# Approximate values from a learned model for known or invented materials

Task: estimate the ML-r²SCAN+rVV10 and r²SCAN result for Na2Ga2SeS2 (C2/m).
Answer: elastic constant (C44) 20.5 GPa

Task: estimate the ML-r²SCAN+U result for CrSnO₄ (chromium tin oxide) (#109).
Answer: elastic constant (C44) 109.8 GPa

Task: estimate the ML-r2SCAN result for BeCu₅GeO (#12).
Answer: elastic constant (C44) 44.1 GPa

Q: What does ML-r2SCAN give for Mg₄NiAg₂ intermetallic (#166)?
A: The elastic constant (C44) is 29.0 GPa.

Q: What does ML-r2SCAN give for Zn₄Be₃Sn₃O₁₂Te (#218)?
A: The elastic constant (C44) is 60.9 GPa.

Q: What does ML-r2SCAN give for YZr₂Co₃ intermetallic (#123)?
A: The elastic constant (C44) is 59.5 GPa.

Q: What does ML-r2SCAN give for Sc₅TiRh₆ intermetallic (#65)?
A: The elastic constant (C44) is 58.8 GPa.

Q: What does ML-r2SCAN give for Pd₄MnRh₃ intermetallic (#123)?
A: The elastic constant (C44) is 105.1 GPa.

Q: What does ML-r2SCAN give for CeIrMg intermetallic (#189)?
A: The elastic constant (C44) is 38.3 GPa.

Task: estimate the ML-r2SCAN result for MgNiCoP2 (I-4m2).
Answer: elastic constant (C44) 73.1 GPa

Task: estimate the ML-r2SCAN result for Sr₂MgPt₃As₄ (strontium magnesium platinum arsenide) (#115).
Answer: elastic constant (C44) 40.9 GPa

Task: estimate the ML-r2SCAN result for Ti₆Tl₂FeNi₂N (#63).
Answer: elastic constant (C44) 57.8 GPa